MnO6Sr2W (#225), neutral W vacancy, tungsten-rich environment; ML-r²SCAN; defect formation enthalpy ΔHf 7.05 eV
Bi2GaS5Zr (#36); ML-HSE; estimated band gap 0.00 eV
β-Al0.25In0.5Ga1.25O3/β-Ga2O3 on β-Al0.75Ga1.25O3(−201); an ML model of a dielectric-dependent hybrid + SOC (remark: this method failed a lab check); valence band offset ΔEv (positive if lower in β-Ga2O3) 0.42 eV
In0.3125Al0.4375Ga0.25As0.8125Sb0.1875/GaSb heterostructure on InP(001); ML-HSE06 + SOC (remark: this method failed a lab check); valence band offset ΔEv (positive if lower in GaSb) -0.86 eV